Machine-learning estimates, not calculations

crystal; space group; case; functional; result
4H-SiC; -; complex formed by As at the C position and Na in an interstitial position; ML-DFT-HSE06; pair binding energy (energy cost of separating the pair) for neutral pair from neutral constituents 0.06 eV
wurtzite AlN; -; complex formed by Mg at the Al position and P at the Al position; estimated DFT-HSE06; pair binding energy (energy cost of separating the pair) for Mg_Al^-1 + P_Al^-2 ⇌ (Mg_Al-P_Al)^-3 -0.63 eV
2H-WSe2; -; complex formed by a W vacancy and vanadium in an interstitial position; ML-predicted DFT-HSE06; pair binding energy (energy cost of separating the pair) for V_W^-2 + vanadium_i^0 ⇌ (V_W-vanadium_i)^-2 2.95 eV
hexagonal La2O3; P-3m1; C on La's site next to C on La's site; surrogate DFT-HSE06; pair binding energy (energy cost of separating the pair) for C_La^-3 + C_La^-1 ⇌ (C_La-C_La)^-4 2.57 eV